Machine-learning estimates, not calculations

{"compound": "CrSi2-type NbGe2(10-10) grown on cubic Rb2SnCl6(110)", "method": "estimated r2SCAN+rVV10", "remark": "this method failed a lab check: work of separation", "ideal work of separation (W_sep) [J m⁻²]": 1.2}
{"compound": "Pm-3m YPd3(111) on Fm-3m Co2FeAl(110)", "method": "estimated r2SCAN+rVV10", "ideal work of separation (W_sep) [J m⁻²]": 3.36}
{"compound": "MAX-phase V2GaC(0001) grown on orthorhombic SrCO3(100)", "method": "estimated r2SCAN+rVV10", "remark": "this method failed a lab check: work of separation", "ideal work of separation (W_sep) [J m⁻²]": 1.53}
{"compound": "cubic LaPd3(110) grown on cubic Nb3Al2C(110)", "method": "estimated r2SCAN+rVV10", "ideal work of separation (W_sep) [J m⁻²]": 4.3}
{"compound": "C2/m TiO(20-1) on Fm-3m Rh(100)", "method": "estimated r2SCAN+rVV10", "ideal work of separation (W_sep) [J m⁻²]": 4.26}
{"compound": "tetragonal CuAl2(211) grown on fcc Cu(111)", "method": "estimated r2SCAN+rVV10", "ideal work of separation (W_sep) [J m⁻²]": 2.94}
{"compound": "orthorhombic Cu2SnTe3(010) grown on cubic LaSe(100)", "method": "estimated r2SCAN+rVV10", "ideal work of separation (W_sep) [J m⁻²]": 0.96}
{"compound": "orthorhombic LaRh(111) grown on face-centered cubic Au(100)", "method": "estimated r2SCAN+rVV10", "ideal work of separation (W_sep) [J m⁻²]": 2.64}